Surrogate-model predictions

diamond-cubic Ge, extra, interstitial N atom beside the Ge vacancy; ML-HSE06; pair binding energy at total charge -1: 2.28 eV
SiO2 [P3221], interstitial H in the +1 charge state, α-quartz; estimated HSE06; migration energy: 0.44 eV
c-In2O3, interstitial Co next to interstitial K; estimated HSE06; binding energy of the neutral pair: -0.25 eV
θ-Al2O3, Ca at an Al site paired with interstitial F; estimated HSE06 (remark: shallow levels aren't counted); +1/0 level below the conduction band minimum: 6.25 eV
4H-SiC, K atom occupying a Si site paired with Na on the Si site; ML-predicted HSE06; pair binding energy at total charge 0: 1.97 eV
Si, Sb on interstitial sites [0], diamond-cubic; ML-estimated HSE06; rate-limiting migration barrier: 0.82 eV
Y2O3, interstitially diffusing B with charge +1, bixbyite; ML-estimated HSE06; migration barrier: 1.59 eV
monoclinic HfO2, B on Hf's site next to Mg on Hf's site; ML-predicted HSE06; binding energy (positive if they attract) (Fermi level at the conduction band's bottom): -0.6 eV
SiGe, ordered as zinc blende (the real alloy is random), complex of the Ba-on-Ge substitution and a single Si vacancy at nearest-neighbour separation; ML-HSE06 (remark: shallow levels aren't counted); ε(+1/0) − E_V: 0.11 eV
hafnon, HfSiO4, complex of a B_Si substitution and a Zn atom occupying a Si site; ML-HSE06; binding energy of the +2 complex: 0.56 eV
HfZrO4 [Pc], Ba on Hf's site next to a vacancy of Hf, an ordered alloy; ML-estimated HSE06 (remark: shallow levels aren't counted); ε(-4/-6) above the valence band maximum: 2.63 eV
NiSi2 [Fm-3m], As_Ni + V_Ni complex, fluorite-type; surrogate r2SCAN; kinetic barrier to long-range diffusion: 3.02 eV
wurtzite GaN, C replacing a Ga atom next to Se at a N site; ML-estimated HSE06 (remark: shallow levels aren't counted); ε(+2/+1) referenced to the valence band edge: 2.59 eV
bulk hexagonal BN, Al_B substitution next to an O interstitial; surrogate HSE06; complex binding energy for total charge -2: 1.56 eV
rutile TiO2 [P42/mnm], one Al atom in place of a host Ti atom as a nearest neighbour of one Re atom in place of a host Ti atom; ML-HSE06 (remark: shallow levels aren't counted); transition level below conduction band (+2/+1): 1.33 eV
ZnS [F-43m], W hopping via vacancies, zinc-blende, on Zn's site, paired with a vacancy of Zn, charge -1; surrogate r2SCAN; migration enthalpy: 1.77 eV